Compound, Space group, Functional, Result
(112) LaPdGa₄ surface, Cmcm, ML-r2SCAN meta-GGA, average surface stress (f_xx + f_yy)/2 (positive in tension) 1.10 N/m
Nb₄Ge₂SiN, P-3m1, ML-r2SCAN meta-GGA, square root of the mean-square Fermi velocity 5.25 ×10⁵ m/s